Machine-learning estimates (not first-principles results)

At the ML-HSE level, Bi2 Cl1 Lu1 S4 [C2/m, monoclinic] shows an electronic permittivity of 7.73.

At the ML-r2SCAN+rVV10 with HSE06 band edges level, a N-for-S substitution in Cu2 Hg1 S1 Si1 Te3 [Cm, monoclinic] (at the allowed chemical potentials that minimize its formation energy) (remark: further charges may be stable) shows a formation energy with Fermi level in mid gap of 2.81 eV.

At the ML-r²SCAN level, ZrTi6BiS11 (zirconium titanium bismuth sulfide) [C2/c, monoclinic] shows a phonon-limited resistivity at 300 K of 132 μΩ cm.

According to ML-r²SCAN, the (100) surface plane of V6CrGa intermetallic [Amm2, orthorhombic] has a surface energy of 2.33 J/m2.